ML-r²SCAN with HSE06 band edges predicts that a C49-TiSi2/c-BN (110) stack (remark: this method failed a lab check) has a Schottky barrier Φ_n of 2.92 eV.
ML-r²SCAN with HSE06 band edges predicts that a NbAu2/SiGe (110) stack (remark: this method failed a lab check) has a Schottky barrier Φ_n of 0.71 eV.
ML-r²SCAN with HSE06 band edges predicts that a BeCu/α-Ga2O3 (0001) stack (remark: this method failed a lab check) has a Schottky barrier Φ_n of 0.02 eV.
ML-r²SCAN with HSE06 band edges predicts that an YIn3/H-terminated diamond (110) stack (remark: this method failed a lab check) has a Schottky barrier Φ_n of 4.80 eV.
ML-r²SCAN with HSE06 band edges gives a Hf2Ga3/CdSe (000-1) stack (remark: this method failed a lab check) a Schottky barrier Φ_n of 0.17 eV.
ML-r²SCAN with HSE06 band edges predicts that a NbIr/N-terminated diamond (111) stack (remark: this method failed a lab check) has a Schottky barrier Φ_n of 1.49 eV.
ML-r²SCAN with HSE06 band edges predicts that a La3In/β-Ga2O3 (-201) stack (remark: this method failed a lab check) has a Schottky barrier Φ_n of -0.27 eV.
ML-r²SCAN with HSE06 band edges gives Ru2B3 on H-terminated diamond(111) (remark: this method failed a lab check) a Schottky barrier Φ_n of 4.65 eV.
ML-r²SCAN with HSE06 band edges predicts that a HfW2/InAlAs2 (001) stack (remark: this method failed a lab check) has a Schottky barrier Φ_n of 0.52 eV.
ML-r²SCAN with HSE06 band edges predicts that a Nb2Se/AlSb (001) stack (remark: this method failed a lab check) has a Schottky barrier Φ_n of 1.06 eV.
ML-r²SCAN with HSE06 band edges predicts that RhPb2 on InGaAs2(110) (remark: this method failed a lab check) has a Schottky barrier Φ_n of 0.03 eV.
ML-r²SCAN with HSE06 band edges predicts that a Rh2Si/ZnO (10-10) stack (remark: this method failed a lab check) has a Schottky barrier Φ_n of -0.06 eV.
ML-r²SCAN with HSE06 band edges predicts that a Lu3Si5/F-terminated diamond (001) stack (remark: this method failed a lab check) has a Schottky barrier Φ_n of 0.90 eV.
ML-r²SCAN with HSE06 band edges gives Re on Si(110) (remark: this method failed a lab check) a Schottky barrier Φ_n of 0.46 eV.
ML-r²SCAN with HSE06 band edges gives a HfC/AlGaAs2 (110) stack (remark: this method failed a lab check) a Schottky barrier Φ_n of 0.70 eV.
ML-r²SCAN with HSE06 band edges gives Co2Si on Si(111), with segregated Ti (remark: this method failed a lab check) a Schottky barrier Φ_n of 0.44 eV.